Estimates for ideal, clean interfaces

V-ended VB2(0001) with a Cr(110) overlayer; ML-predicted r²SCAN+rVV10 (remark: this method has passed no lab check, and failed one on pairs that react); interfacial work of separation: 5.06 J/m²
tetragonal TiSb2(101) grown on orthorhombic YBO3(100); ML-predicted r²SCAN+rVV10 (remark: this method failed a lab check: work of separation); interfacial work of separation: 1.4 J/m²
Pm-3m HfRu(110) on R-3 CaSnO3(10-14); ML-predicted r²SCAN+rVV10 (remark: this method failed a lab check: work of separation); interfacial work of separation: 2.95 J/m²
rhombohedral Y2C(0001) grown on monoclinic TaSb2(10-1); ML-predicted r²SCAN+rVV10; interfacial work of separation: 2.34 J/m²
body-centered cubic Nb(110) grown on rhombohedral TlBiTe2(0001); ML-predicted r²SCAN+rVV10 (remark: this method failed a lab check: work of separation); interfacial work of separation: 1.77 J/m²
trigonal Co2AlSi2(11-20) grown on cubic LuMg(100); ML-predicted r²SCAN+rVV10; interfacial work of separation: 3.16 J/m²
orthorhombic NiGe(101) grown on B1 ErAs(100); ML-predicted r²SCAN+rVV10; interfacial work of separation: 1.87 J/m²
tetragonal CoPt(001) grown on orthorhombic AlGaN2(010) [wurtzite (10-10)]; ML-predicted r²SCAN+rVV10 (remark: this method failed a lab check: work of separation); interfacial work of separation: 2.75 J/m²